{"compound": "MgSi2TcB2", "space_group": "Cmmm, no. 65", "method": "ML-r2SCAN", "ω_p [eV]": 4.25}
{"compound": "Ti4ON3", "space_group": "P2/c, no. 13", "method": "ML-r2SCAN", "ω_p [eV]": 4.60}
{"compound": "Ca2CSi3O9", "space_group": "P-1, no. 2", "method": "ML-r2SCAN", "electronic part of the relative permittivity at the r²SCAN level": 2.67}
{"compound": "MnPt4", "space_group": "Cmmm, no. 65", "system": "neutral V_Mn center, Mn-rich chemical potentials", "method": "ML-r2SCAN", "defect formation enthalpy ΔH_f [eV]": 2.75}